Task: estimate the ML-r2SCAN+rVV10 result for Ca2BiGaTe5 [No. 36].
Answer: predicted fundamental gap including spin–orbit effects 0.65 eV

Q: What does ML-r2SCAN+U give for USiBr6 [No. 148]?
A: The crystal density is 4.60 g cm⁻³.

Task: estimate the ML-DFT (r2SCAN) result for the (011) face of KNi(SO4)2 [No. 2] (from the bulk band edges).
Answer: CBM depth below vacuum 7.64 eV

Task: estimate the ML-DFT (r2SCAN) result for MgNiO2 [Pna21] (at 300 K).
Answer: c-axis phonon thermal conductivity k_ph 35.5 W m-1 K-1

Task: estimate the ML-DFT (r2SCAN) result for NaAc3Ru2O9 [No. 164].
Answer: E_form (SOC) -2.58 eV per atom

Q: What does ML-DFT (r2SCAN) give for Zr2O(AsO4)2 [Cmce]?
A: The ⟨ħω_LO⟩ is 72.1 meV.

Q: What does ML-DFT (r2SCAN) give for La6ZnGa [No. 139]?
A: The volume is 32.5 Å³/atom.

Task: estimate the ML-DFT (r2SCAN) result for Zr2Au6Sc [No. 12].
Answer: reflectivity for light of wavelength 633 nm 49.6 %

Q: What does ML-DFT (r2SCAN) give for OsRuAu6 [No. 139]?
A: The minimum plasma energy ħω_p is 3.56 eV.

Q: What does ML-r2SCAN+U give for Sr12Zr8O27 [P-1]?
A: The universal anisotropy factor A_U is 0.082.

Q: What does ML-DFT (r2SCAN) give for La3BiSb2O3 [Cm]?
A: The Debye velocity is 2.42 km/s.

Q: What does ML-r2SCAN+rVV10 give for the InBi(001)/Ru(10-11) interface, coincidence cell 3?
A: The contact potential V_c is -0.63 eV.